Estimates for ideal, clean interfaces

Ag2F(10-10) [P-3m1]/MgAu(110) [Pm-3m] stack by ML-predicted r2SCAN+rVV10 => separation work 2.24 J/m²
TaB(001) [Cmcm]/BiTi8O7(010) [Cmmm] stack by ML-predicted r2SCAN+rVV10 => separation work 2.86 J/m²